Values estimated by a neural network:

Calculations on a-Ba-Si-Pb-O (cation ratio Ba:Si:Pb = 40:39:21) with ML-r²SCAN (remark: a learned potential made the glass) yield a static relative permittivity εr of 12.2.
Calculations on ScTi6C8 (scandium titanium carbide) in Fm-3m with ML-r²SCAN yield a bulk elastic modulus of 239 GPa.
Calculations on intermetallic MnNi2Bi in P4/mmm with ML-r²SCAN+rVV10 yield a formation energy of 0.03 eV atom⁻¹.
With ML-r²SCAN, we obtain for Ag4CoRu5 in C2/m a shear elastic modulus of 61 GPa.
With ML-r²SCAN, we obtain for a-Al-Ta-Ba-Y-O (cation ratio Al:Ta:Ba:Y = 35:33:22:10) (remark: a learned potential made the glass) a static relative permittivity εr of 13.2.
Calculations on CdTe (cadmium telluride) in P63mc with ML-HSEsol yield a static dielectric constant of 9.6.
Calculations on a-Si32.2Zn9.1O29.4N29.4 with ML-r²SCAN (remark: a learned potential made the glass) yield a static relative permittivity εr of 7.7.
Calculations on neutral V_O in CaNpO4 (calcium neptunium oxide) in P2/c (oxygen chemical potential at its upper limit) with ML-r²SCAN yield an E_f of 3.18 eV.